Estimates for ideal, clean interfaces

Formula	Functional	Remark	Work of separation [J/m²]
Rh(001)/TaN-terminated tungsten carbide-structured TaN(10−11) interface	ML-r2SCAN+rVV10	this method has passed no lab check, and failed one on pairs that react	4.4
Y(0001)/Mo2C(110) interface	ML-r2SCAN+rVV10	this method has passed no lab check, and failed one on pairs that react	3.6
Li(110)/MgO(001) interface	ML-r2SCAN+rVV10	this method failed a lab check: a work of adhesion's change between two substrates	0.8
hexagonal Zr(0001) on a tetragonal Ta3B2(110) substrate	ML-r2SCAN+rVV10	-	5.3
tetragonal CdGeAs2(100) on a defect chalcopyrite ZnIn2Se4(100) substrate	ML-r2SCAN+rVV10	-	0.8
Fm-3m LaN(100) on Pna21 ZnGeN2(010)	ML-r2SCAN+rVV10	-	2.6
hexagonal Re(0001) on a tetragonal AlInP2(112) [zincblende (110)] substrate	ML-r2SCAN+rVV10	this method failed a lab check: work of separation	2.9
cubic TiW(100) [bcc (100)] on an orthorhombic V3B4(001) substrate	ML-r2SCAN+rVV10	-	4.6
β′-TaRu(101) on a rhombohedral BiAlO3(11-20) substrate	ML-r2SCAN+rVV10	this method failed a lab check: work of separation	3.7
hexagonal NbAu2(10-10) on an α-Po(100) substrate	ML-r2SCAN+rVV10	-	2.4
I4/mmm Bi2O2Se(112) on P212121 BaSiO3(001)	ML-r2SCAN+rVV10	-	0.8
orthorhombic PtSi(101) on a fcc Pt(110) substrate	ML-r2SCAN+rVV10	-	4.2